Surrogate-model predictions

Q: What does ML-estimated r2SCAN+rVV10 give for Fm-3m Au(111) on Pm-3m KHgF3(100) (remark: this method failed a lab check: work of separation)?
A: The work of separation is 1.06 J/m².

Task: estimate the ML-estimated r2SCAN+rVV10 result for TaO2(110) (P4_2/mnm) grown on MgI2(0001) (P-3m1) (remark: this method failed a lab check: work of separation).
Answer: work of separation 0.32 J/m²

Task: estimate the ML-estimated r2SCAN+rVV10 result for Al2O3(01-12) (R-3c) grown on Ba2PCl(0001) (R-3m).
Answer: work of separation 0.58 J/m²

Task: estimate the ML-estimated r2SCAN+rVV10 result for I4/mcm CuAl2(211) on P-4m2 InGaAs2(100) [zincblende (110)] (remark: this method failed a lab check: work of separation).
Answer: work of separation 1.22 J/m²

Task: estimate the ML-estimated r2SCAN+rVV10 result for NbSb2(001) (C2/m) grown on LaSb5O12(10-14) (R-3m) (remark: this method failed a lab check: work of separation).
Answer: work of separation 2.57 J/m²

Task: estimate the ML-estimated r2SCAN+rVV10 result for Ru7B3(10-10) (P6_3mc) grown on Ca2Si(001) (Pnma) (remark: this method failed a lab check: work of separation).
Answer: work of separation 3.32 J/m²

Q: What does ML-estimated r2SCAN+rVV10 give for Fe3Al2Si4(001) (Cmcm) grown on Co2FeSi(111) (Fm-3m)?
A: The work of separation is 4.91 J/m².

Task: estimate the ML-estimated r2SCAN+rVV10 result for the rock salt-structured TaN(110)/Pd(111) interface (remark: this method has passed no lab check, and failed one on pairs that react).
Answer: work of separation 4.37 J/m²

Task: estimate the ML-estimated r2SCAN+rVV10 result for Cu(100) (Fm-3m) grown on BiOCl(001) (P4/nmm) (remark: this method failed a lab check: work of separation).
Answer: work of separation 0.5 J/m²

Q: What does ML-estimated r2SCAN+rVV10 give for Fm-3m Rh(100) on Pnma CaSnO3(010) (remark: this method failed a lab check: work of separation)?
A: The work of separation is 2.32 J/m².

Q: What does ML-estimated r2SCAN+rVV10 give for Cu3Au(100) (Pm-3m) grown on Pd7Se2(10-1) (P2_1/c)?
A: The work of separation is 3.31 J/m².

Task: estimate the ML-estimated r2SCAN+rVV10 result for the MoSi-terminated Mo3Si(001)/Ag(111) interface (remark: this method has passed no lab check, and failed one on pairs that react).
Answer: work of separation 2.51 J/m²

Task: estimate the ML-estimated r2SCAN+rVV10 result for Fm-3m ThP(100) on I4/mcm Hf2Si(001).
Answer: work of separation 2.83 J/m²

Q: What does ML-estimated r2SCAN+rVV10 give for GaP(100) (F-43m) grown on CdSe(100) (F-43m)?
A: The work of separation is 0.93 J/m².

Q: What does ML-estimated r2SCAN+rVV10 give for Al(100) (Fm-3m) grown on SiO2(10-10) (P3_221) (remark: this method failed a lab check: work of separation)?
A: The work of separation is 2.34 J/m².

Q: What does ML-estimated r2SCAN+rVV10 give for Zr(10-11) (P6_3/mmc) grown on MgBe2N2(0001) (P-3m1) (remark: this method failed a lab check: work of separation)?
A: The work of separation is 1.36 J/m².

Task: estimate the ML-estimated r2SCAN+rVV10 result for PdCoO2(0001) (R-3m) grown on BiOI(001) (P4/nmm) (remark: this method failed a lab check: work of separation).
Answer: work of separation 1.4 J/m²

Task: estimate the ML-estimated r2SCAN+rVV10 result for the Sb2O3(100)/Mo(110) interface (remark: this method failed a lab check: a work of adhesion's change between two substrates).
Answer: work of separation 0.87 J/m²

Task: estimate the ML-estimated r2SCAN+rVV10 result for Nb5N6(10-10) (P6_3/mcm) grown on Ni2Si(100) (Pnma).
Answer: work of separation 3.77 J/m²

Q: What does ML-estimated r2SCAN+rVV10 give for the YAlO3(100)/TiN(001) interface (remark: this method failed a lab check: a work of adhesion's change between two substrates)?
A: The work of separation is 1.4 J/m².

Q: What does ML-estimated r2SCAN+rVV10 give for YPd3(110) (Pm-3m) grown on Zr5Te6(11-20) (P-3m1)?
A: The work of separation is 2.62 J/m².

Q: What does ML-estimated r2SCAN+rVV10 give for Fm-3m Al(111) on Pm-3m FeRh(100)?
A: The work of separation is 3.82 J/m².

Task: estimate the ML-estimated r2SCAN+rVV10 result for Be(10-11) (P6_3/mmc) grown on YbSi2(11-20) (P6/mmm).
Answer: work of separation 1.94 J/m²

Task: estimate the ML-estimated r2SCAN+rVV10 result for V6Si5(010) (Ibam) grown on HfO2(010) (Pbca) (remark: this method failed a lab check: work of separation).
Answer: work of separation 2.27 J/m²